Formula  Space group  Functional  Im(ε) at 633 nm
ZnPt3Sr2  P63/mmc, no. 194  ML-r²SCAN  16.7